Estimated by a model fitted to DFT

Q: What does surrogate r2SCAN+rVV10 give for Pm-3m YbHg(100) on Pnnm NiSb2(101)?
A: The W_sep is 2.19 J m-2.

Q: What does surrogate r2SCAN+rVV10 give for cubic KZnF3(110) covered by tetragonal V8N(110) (remark: this method failed a lab check: work of separation)?
A: The W_sep is 1.84 J m-2.

Task: estimate the surrogate r2SCAN+rVV10 result for tetragonal MnIr(101) covered by orthorhombic ScGe(001).
Answer: W_sep 3.05 J m-2

Q: What does surrogate r2SCAN+rVV10 give for Immm Ti3B4(001) on Pm-3m TiRe(100)?
A: The W_sep is 8.04 J m-2.

Task: estimate the surrogate r2SCAN+rVV10 result for cubic LaCd(100) covered by hexagonal Ru7B3(0001).
Answer: W_sep 3.98 J m-2

Task: estimate the surrogate r2SCAN+rVV10 result for hexagonal NbB2(10-11) covered by hexagonal Be(10-11).
Answer: W_sep 3.23 J m-2

Task: estimate the surrogate r2SCAN+rVV10 result for Fm-3m Ca(100) on Pnma Ca2Si(011) (remark: this method failed a lab check: work of separation).
Answer: W_sep 0.96 J m-2

Q: What does surrogate r2SCAN+rVV10 give for tetragonal HfO2(001) covered by monoclinic ScNbO4(010)?
A: The W_sep is 2.75 J m-2.

Task: estimate the surrogate r2SCAN+rVV10 result for Tl(0001)/molybdenum disilicide-structured WSi2(101) (remark: this method has passed no lab check, and failed one on pairs that react).
Answer: W_sep 1.45 J m-2

Q: What does surrogate r2SCAN+rVV10 give for Imma BaAg2(011) on F-43m ScNiBi(100) (remark: this method failed a lab check: work of separation)?
A: The W_sep is 1.32 J m-2.

Q: What does surrogate r2SCAN+rVV10 give for Fm-3m Cu(111) on Im-3m Mo(110)?
A: The W_sep is 4.15 J m-2.

Task: estimate the surrogate r2SCAN+rVV10 result for R-3c Zr3O(10-11) on Pm-3m ScPt3(100).
Answer: W_sep 4.75 J m-2

Q: What does surrogate r2SCAN+rVV10 give for fcc Pb(110) covered by 1T'-MoTe2(001)?
A: The W_sep is 0.56 J m-2.

Q: What does surrogate r2SCAN+rVV10 give for cubic Co2MnGa(100) covered by hexagonal NbSe2(0001)?
A: The W_sep is 1.85 J m-2.

Task: estimate the surrogate r2SCAN+rVV10 result for tetragonal Rb2HgO2(001) covered by tetragonal CuAu(101) (remark: this method failed a lab check: work of separation).
Answer: W_sep 0.4 J m-2

Task: estimate the surrogate r2SCAN+rVV10 result for Fm-3m Ag(111) on Pbcn MgNb2O6(010) (remark: this method failed a lab check: work of separation).
Answer: W_sep 0.75 J m-2